Surrogate-model predictions

Crystal & Space group & Case & Method & Remark & (-2/-3) level measured from the valence band maximum [eV] \\
\hline
α-Al2O3 & R-3c & Ca on Al's site next to Fe on Al's site & ML-estimated HSE06 & shallow levels aren't counted & 7.89 \\